Machine-learning estimates, not calculations

[estimated HSE06] wurtzite ZnO in P63mc, nearest-neighbor pair of a lithium atom at an interstitial site and chlorine replacing an oxygen atom: binding energy when E_F lies at the conduction band's bottom = -0.43 eV
[estimated HSE06] rutile GeO2, nearest-neighbour configuration of As occupying one Ge site and the C-on-O substitution: complex binding energy, As_Ge(+1) + C_O(0) → As_Ge–C_O(+1) = 0.75 eV
[estimated HSE06] 4H-SiC, Ti_C-O_i complex: complex binding energy for total charge 0 = 1.11 eV
[ML-predicted HSE06] monoclinic ZrO2 in P21/c, one O atom in place of a host Zr atom as a nearest neighbour of Al at a site normally held by Zr: binding energy (positive if they attract) (Al_Zr(-1) + O_Zr(-1) → Al_Zr–O_Zr(-2)) = 0.44 eV
[ML-predicted HSE06] monoclinic HfO2, 1NN complex of substitutional Mg on the Hf site with Lu occupying one Hf site: fixed-charge binding energy (q = -1) = 0.4 eV
[ML-estimated HSE06] HfSiO4 in I41/amd, B on Si's site next to interstitial Na: binding energy, neutral complex from neutral partners = 6.67 eV
[surrogate HSE06] alpha-Al2O3, nearest-neighbor pair of P in place of one Al atom and La on the Al site: charge-conserving binding energy for La_Al(0) + P_Al(-2) → La_Al–P_Al(-2) = 0.7 eV
[ML-HSE06] hexagonal La2O3, substitutional Ta on the La sublattice next to interstitial Be: binding energy (positive if they attract) (Ta_La(0) + Be_i(0) → Ta_La–Be_i(0)) = 0.58 eV